* Al0.625Ga0.375As/Hg0.0625Mg0.9375S0.9375Te0.0625 heterojunction grown on Si0.5Ge0.5(001): ML-HSE06 + SOC (remark: this method failed a lab check) conduction band offset ΔEc (positive if lower in the first layer) -0.25 eV